Surrogate-model predictions

[surrogate HSE06] ferroelectric orthorhombic HfO₂, V_Hf–Nᵢ complex: pairing energy for Fermi level at the host's own trapped hole's level (energy cost of separating the pair) = 2.44 eV
[ML-predicted HSE06] bixbyite In₂O₃, Be_In–W_In complex: pairing energy for neutral pair from neutral constituents (energy cost of separating the pair) = 2.91 eV
[ML-estimated HSE06] hafnium zirconium oxide HfZrO₄ (space group Pc), Hᵢ–Liᵢ complex, an ordered alloy: pairing energy for Hᵢ′ + Liᵢ• ⇌ (Hᵢ–Liᵢ)× (energy cost of separating the pair) = 0.4 eV
[ML-predicted HSE06] wurtzite ZnO (space group P63mc), B on Zn's site next to interstitial Li: pairing energy for neutral pair from neutral constituents (energy cost of separating the pair) = -0.22 eV
[surrogate HSE06] alpha-Al₂O₃, As_Al–La_Al complex: pairing energy for As_Al•• + La_Al• ⇌ (As_Al–La_Al)••• (energy cost of separating the pair) = -0.17 eV
[ML-HSE06] wurtzite GaN (space group P63mc), Al on Ga's site next to Zr on Ga's site: pairing energy for Al_Ga× + Zr_Ga• ⇌ (Al_Ga–Zr_Ga)• (energy cost of separating the pair) = 0.01 eV
[ML-estimated HSE06] InGaZnO4 (space group P2/m), Ge on Ga's site next to Ta on Zn's site, an ordered alloy: pairing energy for neutral pair from neutral constituents (energy cost of separating the pair) = -0.27 eV
[ML-HSE06] baddeleyite (ZrO₂), Mo_Zr–W_Zr complex: pairing energy for Mo_Zr′ + W_Zr′ ⇌ (Mo_Zr–W_Zr)′′ (energy cost of separating the pair) = 0.05 eV
[ML-HSE06] alpha-quartz SiO2 (space group P3221), Be on Si's site next to Ca on Si's site: pairing energy for Be_Si′′ + Ca_Si′ ⇌ (Be_Si–Ca_Si)′′′ (energy cost of separating the pair) = -0.42 eV
[ML-HSE06] C (space group Fd3̄m), Na_C–Nᵢ complex: pairing energy for Na_C′′ + Nᵢ× ⇌ (Na_C–Nᵢ)′′ (energy cost of separating the pair) = 3.7 eV
[estimated HSE06] β-Ga₂O₃, Mg_Ga–Si_O complex: pairing energy for Fermi level at the host's own trapped hole's level (energy cost of separating the pair) = 3.37 eV
[surrogate HSE06] tungstenite (WS₂) (space group P6₃/mmc), Cd_W–Se_S complex: pairing energy for neutral pair from neutral constituents (energy cost of separating the pair) = 0.17 eV